Estimates, from a fitted model

For each compound: ML-estimated rigidity modulus [GPa]; ML-estimated atomic volume [Å³]
Zr0.03Ti0.97B1.97: 259, 8.66
Cs3Na3CrCl9: 9.3, 28.6
BrCl: 4.62, 30.6
Fe11Ge7.95Se0.05: 58, 13.23
Mg0.96Mn0.04O2H2: 36.7, 8.18
Ba3ScSbS6: 24.6, 26.9
Ru0.92Au0.08: 163, 13.94
Hf2InN: 88, 16.48
SrNd2In2O7: 67, 14.24
LaPr3(CuAs)8: 41.8, 18.50
Sc2Se3 (scandium sesquiselenide): 33.8, 23.9
Dy0.94Er0.06: 24.7, 31.3
Pnma Tb1.7Ca3.3Ge4: 39.7, 25.0
K4Cu3F10: 24.7, 14.13
MnCo0.98Fe0.02B: 119, 9.30
BaMn5O8: 60, 11.21
BO4V: 31.1, 11.98
MoSn2: 66, 20.5
SrZn(CO3)2: 37.2, 11.41
Co0.95Ni0.05F3: 31.5, 12.19
NaZn2F5: 28.2, 11.99
Rb4CaO3: 12.4, 23.4
Zn2GeTe4: 19.0, 29.4
Ba3NbFe3Si2S14: 20.5, 23.2